Approximate values from a learned model for known or invented materials (not simulated directly):

According to ML-r²SCAN+rVV10 with HSE06 band edges, monolayer BiOBr on AuIn2(111) (remark: this method failed a lab check) has an Ec − EF at the interface of -0.41 eV.

At the ML-r²SCAN+rVV10 with HSE06 band edges level, Sb2Te3 monolayer in contact with Ru (10-11) (remark: this method failed a lab check) shows an Ec − EF at the interface of -0.17 eV.

According to ML-r²SCAN+rVV10 with HSE06 band edges, monolayer MoSSe (S side down) on Ti3C2Cl2 (remark: this method failed a lab check) has an Ec − EF at the interface of 0.31 eV.

At the ML-r²SCAN+rVV10 with HSE06 band edges level, monolayer PtS2 on Au(100) (remark: this method failed a lab check) shows an Ec − EF at the interface of 0.91 eV.

At the ML-r²SCAN+rVV10 with HSE06 band edges level, GaSe monolayer in contact with Rh (110) (remark: this method failed a lab check) shows an Ec − EF at the interface of 1.02 eV.

At the ML-r²SCAN+rVV10 with HSE06 band edges level, PtS2 monolayer in contact with Co (0001) (remark: this method failed a lab check) shows an Ec − EF at the interface of 1.18 eV.

At the ML-r²SCAN+rVV10 with HSE06 band edges level, GaS monolayer in contact with Nb (110) (remark: this method failed a lab check) shows an Ec − EF at the interface of 1.51 eV.

According to ML-r²SCAN+rVV10 with HSE06 band edges, α-In2Se3 monolayer (tetrahedral In down) in contact with Cu (111) (remark: this method failed a lab check) has an Ec − EF at the interface of 0.28 eV.

At the ML-r²SCAN+rVV10 with HSE06 band edges level, monolayer MoS2 on Pt(111) (remark: this method failed a lab check) shows an Ec − EF at the interface of 0.88 eV.

According to ML-r²SCAN+rVV10 with HSE06 band edges, HfSe2 monolayer in contact with ZrC (100) (remark: this method failed a lab check) has an Ec − EF at the interface of 0.17 eV.

According to ML-r²SCAN+rVV10 with HSE06 band edges, monolayer WS2 on Sb(0001) (remark: this method failed a lab check) has an Ec − EF at the interface of 0.40 eV.

At the ML-r²SCAN+rVV10 with HSE06 band edges level, antimonene monolayer in contact with Pb (110) (remark: this method failed a lab check) shows an Ec − EF at the interface of 0.64 eV.

According to ML-r²SCAN+rVV10 with HSE06 band edges, WSSe monolayer (Se side down) in contact with Au (110) (remark: this method failed a lab check) has an Ec − EF at the interface of 0.90 eV.

At the ML-r²SCAN+rVV10 with HSE06 band edges level, MoTe2 monolayer in contact with NiAl (110) (remark: this method failed a lab check) shows an Ec − EF at the interface of 0.54 eV.

According to ML-r²SCAN+rVV10 with HSE06 band edges, InSe monolayer in contact with Ti3C2Cl2 (remark: this method failed a lab check) has an Ec − EF at the interface of 0.56 eV.

According to ML-r²SCAN+rVV10 with HSE06 band edges, h-BN monolayer in contact with Nb2CS2 (remark: this method failed a lab check) has an Ec − EF at the interface of 3.98 eV.

According to ML-r²SCAN+rVV10 with HSE06 band edges, PtSe2 monolayer in contact with PdBi2 (remark: this method failed a lab check) has an Ec − EF at the interface of 0.56 eV.

At the ML-r²SCAN+rVV10 with HSE06 band edges level, GaSe monolayer in contact with NbSe2 (remark: this method failed a lab check) shows an Ec − EF at the interface of 2.16 eV.

According to ML-r²SCAN+rVV10 with HSE06 band edges, monolayer SnSe2 on 1T-TaSe2 (remark: this method failed a lab check) has an Ec − EF at the interface of 0.21 eV.

According to ML-r²SCAN+rVV10 with HSE06 band edges, PtS2 monolayer in contact with Re (10-10) (remark: this method failed a lab check) has an Ec − EF at the interface of 1.82 eV.

According to ML-r²SCAN+rVV10 with HSE06 band edges, ZrSe2 monolayer in contact with Cu (110) (remark: this method failed a lab check) has an Ec − EF at the interface of 0.24 eV.

According to ML-r²SCAN+rVV10 with HSE06 band edges, SnS2 monolayer in contact with Re (10-10) (remark: this method failed a lab check) has an Ec − EF at the interface of 0.87 eV.

At the ML-r²SCAN+rVV10 with HSE06 band edges level, SnSe2 monolayer in contact with VN (100) (remark: this method failed a lab check) shows an Ec − EF at the interface of 0.04 eV.

According to ML-r²SCAN+rVV10 with HSE06 band edges, PtTe2 monolayer in contact with CoSi2 (110) (remark: this method failed a lab check) has an Ec − EF at the interface of 0.89 eV.

According to ML-r²SCAN+rVV10 with HSE06 band edges, SnSe2 monolayer in contact with Cd (10-10) (remark: this method failed a lab check) has an Ec − EF at the interface of 0.03 eV.

At the ML-r²SCAN+rVV10 with HSE06 band edges level, monolayer Bi2Te3 on Pd(111) (remark: this method failed a lab check) shows an Ec − EF at the interface of -0.41 eV.

At the ML-r²SCAN+rVV10 with HSE06 band edges level, BiOI monolayer in contact with TiS2 (remark: this method failed a lab check) shows an Ec − EF at the interface of 1.06 eV.

At the ML-r²SCAN+rVV10 with HSE06 band edges level, ZrS3 monolayer in contact with Zn (10-10) (remark: this method failed a lab check) shows an Ec − EF at the interface of 0.10 eV.

According to ML-r²SCAN+rVV10 with HSE06 band edges, monolayer HfS2 on Zr(0001) (remark: this method failed a lab check) has an Ec − EF at the interface of 0.45 eV.

At the ML-r²SCAN+rVV10 with HSE06 band edges level, PtSe2 monolayer in contact with Sc (10-10) (remark: this method failed a lab check) shows an Ec − EF at the interface of 1.64 eV.

According to ML-r²SCAN+rVV10 with HSE06 band edges, monolayer WSe2 on Sc(10-10) (remark: this method failed a lab check) has an Ec − EF at the interface of 0.85 eV.

According to ML-r²SCAN+rVV10 with HSE06 band edges, monolayer α-In2Se3 (octahedral In down) on Ti3C2Cl2 (remark: this method failed a lab check) has an Ec − EF at the interface of -0.19 eV.